trigonal Mg6VGa6CuRh4 (P-3m1) by ML-r2SCAN meta-GGA -> interband ε2 at 3 eV 13
cubic ScNiRuSn (F-43m) by ML-r2SCAN meta-GGA -> interband ε2 at 3 eV 15